At the ML-r²SCAN with hybrid band edges level, a-Ho2O3 deposited on 1L MoTe2 (remark: a learned potential made the glass; this method failed a lab check; 4f levels left out) shows a conduction band offset (CBO, barrier for electrons) of 2.66 eV.
At the ML-r²SCAN with hybrid band edges level, a-Dy0.6Ta0.4O1.9 deposited on GaAs (remark: a learned potential made the glass; this method failed a lab check; 4f levels left out) shows a conduction band offset (CBO, barrier for electrons) of 1.80 eV.
According to ML-r²SCAN with hybrid band edges, a-N2O5 deposited on 1L MoTe2 (remark: a learned potential made the glass; this method failed a lab check) has a conduction band offset (CBO, barrier for electrons) of 0.98 eV.
According to ML-r²SCAN with hybrid band edges, amorphous Ti0.6Al0.4O1.8 on GaN (remark: a learned potential made the glass; this method failed a lab check) has a conduction band offset (CBO, barrier for electrons) of 1.09 eV.
At the ML-r²SCAN with hybrid band edges level, a-Be0.9Ti0.1O1.1 deposited on SiGe (remark: a learned potential made the glass; this method failed a lab check) shows a conduction band offset (CBO, barrier for electrons) of 2.11 eV.
According to ML-r²SCAN with hybrid band edges, amorphous Ga0.8Hf0.2O1.6 on monolayer WS2 (remark: a learned potential made the glass; this method failed a lab check) has a conduction band offset (CBO, barrier for electrons) of 0.24 eV.
According to ML-r²SCAN with hybrid band edges, a-B0.9Ba0.1O1.45 deposited on GaN (remark: a learned potential made the glass; this method failed a lab check) has a conduction band offset (CBO, barrier for electrons) of 3.98 eV.
At the ML-r²SCAN with hybrid band edges level, a-B0.7Ge0.3O1.65 deposited on Si (remark: a learned potential made the glass; this method failed a lab check) shows a conduction band offset (CBO, barrier for electrons) of 2.55 eV.
According to ML-r²SCAN with hybrid band edges, a-Sc0.9Hf0.1O1.55 deposited on GaN (remark: a learned potential made the glass; this method failed a lab check) has a conduction band offset (CBO, barrier for electrons) of 1.70 eV.
At the ML-r²SCAN with hybrid band edges level, a-Al0.5Si0.5O1.27N0.32 deposited on GaN (remark: a learned potential made the glass; this method failed a lab check) shows a conduction band offset (CBO, barrier for electrons) of 3.13 eV.
At the ML-r²SCAN with hybrid band edges level, a-Nd0.6Ba0.4N1.7 deposited on 4H-SiC (remark: a learned potential made the glass; this method failed a lab check; 4f levels left out) shows a conduction band offset (CBO, barrier for electrons) of -0.54 eV.
According to ML-r²SCAN with hybrid band edges, amorphous Si0.7Zr0.3O2 on monolayer WS2 (remark: a learned potential made the glass; this method failed a lab check) has a conduction band offset (CBO, barrier for electrons) of 2.17 eV.
According to ML-r²SCAN with hybrid band edges, amorphous Y0.7Zr0.3O1.65 on SiGe3 (remark: a learned potential made the glass; this method failed a lab check) has a conduction band offset (CBO, barrier for electrons) of 2.22 eV.
At the ML-r²SCAN with hybrid band edges level, a-Zr0.6Al0.4O1.8 deposited on 4H-SiC (remark: a learned potential made the glass; this method failed a lab check) shows a conduction band offset (CBO, barrier for electrons) of 0.69 eV.
According to ML-r²SCAN with hybrid band edges, a-Tm0.9Be0.1O1.45 deposited on GaN (remark: a learned potential made the glass; this method failed a lab check; 4f levels left out) has a conduction band offset (CBO, barrier for electrons) of 1.47 eV.
At the ML-r²SCAN with hybrid band edges level, a-Y0.8Ta0.2O1.7 deposited on 4H-SiC (remark: a learned potential made the glass; this method failed a lab check) shows a conduction band offset (CBO, barrier for electrons) of 0.15 eV.